Learned estimates of DFT results for real and hypothetical materials (not simulated directly)

[ML-r2SCAN+U and HSE06] monoclinic Bi₃MoO₇ in C2: total IR intensity = 15870 km/mol
[ML-DFT (r2SCAN)] Ru5C10Cl6O10F4 in C2/c: total IR intensity = 9079 km/mol
[ML-r2SCAN+rVV10 and r2SCAN] cubic Hg₄S₃Te in P4̄3m: total IR intensity = 2702 km/mol
[ML-PBEsol+U] rhombohedral Ca₆N₆Ru₂S in R3̄: total IR intensity = 15958 km/mol
[ML-r2SCAN+U and HSE06] orthorhombic BaNiO₅Tm₂ in Immm: total IR intensity = 6463 km/mol
[ML-DFT (r2SCAN)] rhombohedral Cl₂O₅Sr₆ in R3̄m: total IR intensity = 6583 km/mol
[ML-DFT (r2SCAN)] monoclinic Cu₂HgSSe₃Ti in Cm: total IR intensity = 1509 km/mol
[ML-r2SCAN+rVV10 and r2SCAN] Y2P4Se9 in C2/m: total IR intensity = 3596 km/mol
[ML-r2SCAN and HSE06] orthorhombic CuF₆Sr₂ in Cmce: total IR intensity = 1842 km/mol
[ML-r2SCAN+U and HSE06] orthorhombic GaO₃Ti in Cmcm: total IR intensity = 4129 km/mol
[ML-r2SCAN+U and HSE06] triclinic MnO₆PoZn₂ in P1: total IR intensity = 9608 km/mol
[ML-DFT (r2SCAN)] monoclinic AgSe₃SrY in P2₁/m: total IR intensity = 1493 km/mol
[ML-DFT (r2SCAN)] YLa(BO3)2 in R-3: total IR intensity = 9954 km/mol
[ML-r2SCAN+rVV10 and r2SCAN] trigonal Ag₂BaCaP₂ in P3̄m1: total IR intensity = 2805 km/mol
[ML-DFT (r2SCAN)] hexagonal O₉RaSi₄ in P6̄c2: total IR intensity = 10932 km/mol
[ML-r2SCAN+rVV10 and r2SCAN] orthorhombic CdRbScTe₃ in Cmcm: total IR intensity = 1341 km/mol